Machine-learning estimates, not calculations

P6/mmm TaB2(10-11) on P63/mmc RhTe(10-11) by ML-predicted r2SCAN+rVV10 → work of separation 2.51 J m⁻²
TaS2 (0001)/VB (010) by ML-predicted r2SCAN+rVV10 → work of separation 2.96 J m⁻²
Ta (110)/Y2SiO5 (20-1) by ML-predicted r2SCAN+rVV10 (remark: this method failed a lab check: work of separation) → work of separation 1.75 J m⁻²
Pmmn RuB2(001) on P63/mmc Mg(0001) by ML-predicted r2SCAN+rVV10 → work of separation 3.15 J m⁻²